silicon aluminum lanthanum oxide glass (Si₀.₅₉Al₀.₂₉La₀.₁₂O₁.₇₉₅)
functional: ML-r2SCAN meta-GGA
remark: a learned potential made the glass
energy of formation per atom: -3.07 eV per atom

Se-Sb glass (27 at.% Sb, balance Se)
functional: ML-r²SCAN+D3
remark: a learned potential made the glass
energy of formation per atom: -0.07 eV per atom

silicon lanthanum aluminum oxide glass (Si₀.₅₇La₀.₂₅Al₀.₁₈O₁.₇₈₅)
functional: ML-r2SCAN meta-GGA
remark: a learned potential made the glass
energy of formation per atom: -3.17 eV per atom

germanium lanthanum yttrium oxide glass (Ge₀.₈₉La₀.₀₆Y₀.₀₅O₁.₉₄₅)
functional: ML-r2SCAN meta-GGA
remark: a learned potential made the glass
energy of formation per atom: -2.24 eV per atom

SiMgYON glass (26.6 at.% Si, 8.2 at.% Mg, 2.6 at.% Y, 56.9 at.% O and 5.6 at.% N)
functional: ML-r2SCAN meta-GGA
remark: a learned potential made the glass
energy of formation per atom: -2.78 eV per atom

As-Se-Ge-Te glass (24 at.% Se, 21 at.% Ge and 14 at.% Te, balance As)
functional: ML-r²SCAN+D3
remark: a learned potential made the glass
energy of formation per atom: 0.02 eV per atom

SiScON glass (33.5 at.% Si, 2.9 at.% Sc, 48.4 at.% O and 15.3 at.% N)
functional: ML-r2SCAN meta-GGA
remark: a learned potential made the glass
energy of formation per atom: -2.43 eV per atom

amorphous Si70Sc30 oxide
functional: ML-r2SCAN meta-GGA
remark: a learned potential made the glass
energy of formation per atom: -3.11 eV per atom

Ge-Te-As-Ta glass (28 at.% Te, 13 at.% As and 8 at.% Ta, balance Ge)
functional: ML-r²SCAN+D3
remark: a learned potential made the glass
energy of formation per atom: -0.07 eV per atom

amorphous Ga36Te64
functional: ML-r²SCAN+D3
remark: a learned potential made the glass
energy of formation per atom: -0.23 eV per atom

amorphous Si71Ta29 oxynitride with 40% N
functional: ML-r2SCAN meta-GGA
remark: a learned potential made the glass
energy of formation per atom: -2.06 eV per atom

amorphous Al51Ba26Nb23 oxide
functional: ML-r2SCAN meta-GGA
remark: a learned potential made the glass
energy of formation per atom: -3.11 eV per atom

SiAlON glass (27.3 at.% Si, 9.6 at.% Al, 51.1 at.% O and 12 at.% N)
functional: ML-r2SCAN meta-GGA
remark: a learned potential made the glass
energy of formation per atom: -2.53 eV per atom

Ge-S-Si glass (33 at.% S and 19 at.% Si, balance Ge)
functional: ML-r²SCAN+D3
remark: a learned potential made the glass
energy of formation per atom: -0.15 eV per atom

silicon aluminum tantalum oxide glass (Si₀.₇₅Al₀.₁₉Ta₀.₀₆O₁.₉₃₅)
functional: ML-r2SCAN meta-GGA
remark: a learned potential made the glass
energy of formation per atom: -2.94 eV per atom

SiTaLaON glass (16.8 at.% Si, 12.8 at.% Ta, 7 at.% La, 38 at.% O and 25.4 at.% N)
functional: ML-r2SCAN meta-GGA
remark: a learned potential made the glass
energy of formation per atom: -2.28 eV per atom

amorphous Sb42Ti34La24 oxide
functional: ML-r2SCAN meta-GGA
remark: a learned potential made the glass
energy of formation per atom: -2.65 eV per atom

silicon scandium yttrium oxide glass (Si₀.₅₂Sc₀.₄₃Y₀.₀₅O₁.₇₆)
functional: ML-r2SCAN meta-GGA
remark: a learned potential made the glass
energy of formation per atom: -3.26 eV per atom

amorphous As39Ga6Si5Se50
functional: ML-r²SCAN+D3
remark: a learned potential made the glass
energy of formation per atom: -0.13 eV per atom

tantalum aluminum silicon lanthanum oxide glass (Ta₀.₂₉Al₀.₂₇Si₀.₂₃La₀.₂₁O₁.₉₀₅)
functional: ML-r2SCAN meta-GGA
remark: a learned potential made the glass
energy of formation per atom: -3.19 eV per atom

Se-Si-Te-Ga glass (24 at.% Si, 17 at.% Te and 13 at.% Ga, balance Se)
functional: ML-r²SCAN+D3
remark: a learned potential made the glass
energy of formation per atom: -0.33 eV per atom

MgON glass (54.1 at.% Mg, 29.4 at.% O and 16.5 at.% N)
functional: ML-r2SCAN meta-GGA
remark: a learned potential made the glass
energy of formation per atom: -1.87 eV per atom

amorphous As46Se29S25
functional: ML-r²SCAN+D3
remark: a learned potential made the glass
energy of formation per atom: -0.02 eV per atom

strontium indium magnesium oxide glass (Sr₀.₄₆In₀.₃₅Mg₀.₁₉O₁.₁₇₅)
functional: ML-r2SCAN meta-GGA
remark: a learned potential made the glass
energy of formation per atom: -2.44 eV per atom